Estimated by a model fitted to DFT

[estimated HSE06] diamond (C), substitutional beryllium atom adjacent to interstitial manganese (Be_C–Mn_i): binding energy (positive if they attract) (between neutral defects) = 7.68 eV
[ML-HSE06] monoclinic ZrO2 (P21/c), boron incorporated on the zirconium sublattice adjacent to tungsten incorporated on the zirconium sublattice (B_Zr–W_Zr): binding energy (positive if they attract) (B_Zr(-1) + W_Zr(-1) → B_Zr–W_Zr(-2)) = 0.18 eV
[estimated HSE06] O1 Zn1, chlorine incorporated on the oxygen sublattice adjacent to phosphorus incorporated on the oxygen sublattice (Cl_O–P_O): binding energy (positive if they attract) (Cl_O(+1) + P_O(+1) → Cl_O–P_O(+2)) = -0.28 eV
[surrogate HSE06] m-HfO2, fluorine incorporated on the oxygen sublattice adjacent to phosphorus incorporated on the oxygen sublattice (F_O–P_O): binding energy (positive if they attract) (between neutral defects) = 3.73 eV